# Estimates from a network trained on simulations for known or invented materials (not simulated directly)

Ga4Lu2S12Zn3 (space group No. 11) by ML-r2SCAN+rVV10 -> volume 21.5 Å³/atom
LaYSi2 (space group Amm2) by ML-DFT-r2SCAN -> volume 23.9 Å³/atom
Au5LiZn2 (space group No. 55) by ML-DFT-r2SCAN -> volume 16.0 Å³/atom
Br6Cd3I2Sr3 (space group No. 156) by ML-r2SCAN+rVV10 -> volume 35.9 Å³/atom
Ta5Cr2N7 (space group P-3) by ML-DFT-r2SCAN -> volume 10.5 Å³/atom
Ag2Cl8Sn3 (space group No. 12) by ML-r2SCAN+rVV10 -> volume 27.6 Å³/atom
Mg5O2Sb2 (space group No. 46) by ML-r2SCAN+rVV10 -> volume 18.1 Å³/atom
In2N3Ti3Zr4 (space group No. 13) by ML-DFT-r2SCAN -> volume 15.9 Å³/atom
CoGaZr4 (space group No. 97) by ML-DFT-r2SCAN -> volume 19.4 Å³/atom
Li16SnB15Se32 (space group I-4) by ML-r2SCANh -> volume 19.8 Å³/atom
RbLiSn2Cl6 (space group R3) by ML-r2SCAN+rVV10 -> volume 29.0 Å³/atom
Fe5K3 (space group P21/m) by ML-DFT-r2SCAN -> volume 26.4 Å³/atom